formula & space group & system & method & remark & result \\
\hline
zirconium silicate (101) (zircon structure)–ruthenium aluminide (110) interface & - & - & ML-r2SCAN+rVV10 & this method failed a lab check & interface separation energy 1.40 J/m^2 \\
amorphous GaMgTeSe (atomic ratio Ga:Mg:Te:Se = 22:21:51:6) & - & - & ML-r2SCAN+rVV10 & a learned potential made the glass & mass density 4.87 g/cc \\
Li2SbS3 & P-1 & - & ML-r²SCAN & - & formation energy from the elements -0.87 eV per atom \\
Al$_3$Y$_2$ & Immm & - & ML-r²SCAN & - & formation energy from the elements -0.48 eV per atom \\
MgS & P63mc & Mg on S's site & ML-HSE & further charges may be stable & (−1/0) acceptor level above the valence band 4.23 eV \\
Eu$_4$Li$_5$K$_5$Sb$_6$S$_{20}$ & C2 & - & ML-HSE & - & estimated energy band gap 0.92 eV \\
ScCo2Zn & Fm-3m & - & ML-r²SCAN & - & electrical resistivity at 300 K 23.0 μΩ·cm \\
CdBa$_2$O$_2$Br$_2$ & C2/m & - & ML-r2SCAN+rVV10 & - & electron band mass 0.43 m_e \\